Estimated by a model fitted to DFT

hexagonal BN, N_B substitutional defect as a nearest neighbour of the B monovacancy / surrogate HSE06 / Fermi-level-dependent binding energy at mid-gap: 1.8 eV
α-Al2O3, Ge_Al-Si_O pair / ML-predicted HSE06 / association energy for Ge_Al(+1) + Si_O(0) → Ge_Al–Si_O(+1): 1.24 eV
InGaZnO4 [P2/m], complex of substitutional Al on the In sublattice and Zr on the Zn site, an ordered alloy / ML-predicted HSE06 / reaction energy gain for Al_In(0) + Zr_Zn(+2) → Al_In–Zr_Zn(+2): 0.12 eV
quartz (SiO2) [P3221], first-neighbour pair formed by Cu on the Si sublattice and the Na interstitial / estimated HSE06 (remark: shallow levels aren't counted) / +1/0 ionization level above the VBM: 0.65 eV
HfZrO4 [Pc], Li in place of one Hf atom next to Ti substituting for Hf, an ordered alloy / ML-estimated HSE06 / binding energy associated with Li_Hf(-1) + Ti_Hf(0) → Li_Hf–Ti_Hf(-1): 0.42 eV
diamond cubic Si [Fd-3m], nearest-neighbor pair of a Mn_i interstitial and an extra, interstitial Cu atom / ML-estimated HSE06 (remark: shallow levels aren't counted) / transition level above valence band (+1/0): 0.7 eV
hexagonal GaN, W at a site normally held by Ga with Mn at an interstitial site as its nearest neighbour / ML-HSE06 / association energy for W_Ga(+2) + Mn_i(+2) → W_Ga–Mn_i(+4): -1.35 eV
baddeleyite (ZrO2), complex of one Se atom in place of a host O atom and a single Hf atom replacing Zr at nearest-neighbour separation / surrogate HSE06 / complex binding energy, Hf_Zr(0) + Se_O(+2) → Hf_Zr–Se_O(+2): 0.01 eV